Estimates from a network trained on simulations for known or invented materials (not simulated directly).

Calculations on LiEuPS₄ (#142) with ML-DFT (r2SCAN) yield a shear modulus of 15.9 GPa.